Estimated by a model fitted to DFT

Q: What does surrogate HSE06 give for Sc occupying one Al site next to a single Lu atom replacing Al in α-Al2O3?
A: The binding energy evaluated at the valence band's top is 0.03 eV.

Task: estimate the surrogate HSE result for titanium incorporated on the silicon sublattice paired with vanadium incorporated on the silicon sublattice in 4H-CSi.
Answer: complex binding energy (positive if bound) for Ti_Si^0 + vanadium_Si^0 -> (Ti_Si-vanadium_Si)^0 0.21 eV

Q: What does ML-HSE06 give for fluorine in place of one arsenic atom beside calcium replacing an indium atom in CuAu-I ordered InGaAs2 (P-4m2) (an ordered alloy)?
A: The association energy for Ca_In(-1) + F_As(+2) → Ca_In–F_As(+1) is 1.44 eV.

Q: What does ML-HSE06 give for the complex formed by the vanadium interstitial and the F interstitial in rutile O2Ti (P42/mnm, no. 136)?
A: The binding energy (positive if they attract) (F_i(-1) + vanadium_i(+1) → F_i–vanadium_i(0)) is 0.29 eV.